Estimates, from a fitted model

Columns: ML-estimated forbidden gap [eV]; ML-estimated rigidity [gigapascals]; ML-estimated thermal conductivity [W/(m K)]; ML-estimated bulk modulus B [GPa]; ML-estimated static dielectric constant
Cs1.7K0.3P2PdSe6 is 1.68 7.1 0.68 14.5 8.3
Gd2YTaO7 (gadolinium yttrium tantalum oxide) is 4.56 83 1.13 149 26.3
InGaCu0.85Ag0.15S3.5 is 1.96 25.7 1.88 59 9.9
IN3Zn2 is 3.24 24.7 3.23 48.4 8.8
EuZn1.94Cd0.06Sb2 (europium zinc cadmium antimonide) is 0.45 22.1 2.19 44.8 19.9
RbTb2GaSe4 (rubidium terbium gallium selenide) is 1.72 22.5 0.96 39.6 14.8
K6V3FeAg3Se13 is 1.20 8.7 0.74 20.6 9.9
NiTi2(SN)2 is 0.59 60 5.2 106 26.5